Surrogate-model predictions

At the ML-predicted r2SCAN+rVV10 level, the orthorhombic Pd7Se4(010)/tetragonal Sn(110) interface shows a work of separation of 2.18 J/m². At the ML-predicted r2SCAN+rVV10 level, the cubic Fe(100)/cubic CdS(100) interface (remark: this method failed a lab check: work of separation) shows a work of separation of 1.94 J/m². At the ML-predicted r2SCAN+rVV10 level, the orthorhombic SrNbO3(010)/cubic YP(100) interface shows a work of separation of 1.96 J/m². According to ML-predicted r2SCAN+rVV10, the orthorhombic V2MoO8(010)/rhombohedral Al2O3(01-12) interface has a work of separation of 1.11 J/m². At the ML-predicted r2SCAN+rVV10 level, Al(001) on top of TiO2(001) (anatase structure) (remark: this method failed a lab check: a work of adhesion's change between two substrates) shows a work of separation of 1.17 J/m². At the ML-predicted r2SCAN+rVV10 level, I41/amd YSi2(001) on R-3m As(0001) shows a work of separation of 0.6 J/m². According to ML-predicted r2SCAN+rVV10, the cubic GaN(110)/trigonal SrMg2As2(0001) interface has a work of separation of 1.36 J/m². At the ML-predicted r2SCAN+rVV10 level, Pm-3m HfRu(110) on P63/mmc Sm(0001) shows a work of separation of 3.14 J/m². At the ML-predicted r2SCAN+rVV10 level, Fm-3m YB12(100) on Fd-3m LiGa(111) shows a work of separation of 1.96 J/m². At the ML-predicted r2SCAN+rVV10 level, the monoclinic BiVO4(11-1)/trigonal ZrSe2(0001) interface shows a work of separation of 0.31 J/m². At the ML-predicted r2SCAN+rVV10 level, the monoclinic Gd3BiO3(20-1)/orthorhombic GeF2(100) interface shows a work of separation of 1.48 J/m². At the ML-predicted r2SCAN+rVV10 level, I4/mmm VNi3(001) on I41/a SrWO4(001) (remark: this method failed a lab check: work of separation) shows a work of separation of 1.39 J/m². According to ML-predicted r2SCAN+rVV10, the cubic LiGa(111)/cubic LaNi2(100) interface has a work of separation of 1.82 J/m². At the ML-predicted r2SCAN+rVV10 level, the hexagonal Co(10-10)/hexagonal Hf2S(10-10) interface shows a work of separation of 3.64 J/m². At the ML-predicted r2SCAN+rVV10 level, the hexagonal ZrNi3(10-10)/tetragonal BaSe3(100) interface (remark: this method failed a lab check: work of separation) shows a work of separation of 2.69 J/m². According to ML-predicted r2SCAN+rVV10, the rhombohedral PtCoO2(0001)/cubic PbS(111) interface (remark: this method failed a lab check: work of separation) has a work of separation of 1.84 J/m². According to ML-predicted r2SCAN+rVV10, R-3m Sb(0001) on P21/c MoO2(10-1) has a work of separation of 0.4 J/m². At the ML-predicted r2SCAN+rVV10 level, the tetragonal Y2BiO2(001)/orthorhombic Bi2Al4O9(100) interface (remark: this method failed a lab check: work of separation) shows a work of separation of 1.73 J/m². At the ML-predicted r2SCAN+rVV10 level, the tetragonal BaS3(100)/rhombohedral RbLuSe2(0001) interface shows a work of separation of 0.5 J/m². At the ML-predicted r2SCAN+rVV10 level, the hexagonal Zn(0001)/trigonal CaCd2Sb2(10-11) interface (remark: this method failed a lab check: work of separation) shows a work of separation of 0.82 J/m². According to ML-predicted r2SCAN+rVV10, Fm-3m ScS(100) on I4/mmm Ca4As2O(001) (remark: this method failed a lab check: work of separation) has a work of separation of 0.46 J/m². At the ML-predicted r2SCAN+rVV10 level, CuPd(110) on top of Ca-terminated CaTiO3(010) (orthorhombic perovskite type) (remark: this method failed a lab check: a work of adhesion's change between two substrates) shows a work of separation of 1.09 J/m². According to ML-predicted r2SCAN+rVV10, F-43m BN(110) on Fd-3m Ca2Ta2O7(110) has a work of separation of 1.05 J/m². At the ML-predicted r2SCAN+rVV10 level, Sr(111) on top of MoN-terminated MoN(11−20) (δ-MoN type) (remark: this method has passed no lab check, and failed one on pairs that react) shows a work of separation of 1.98 J/m².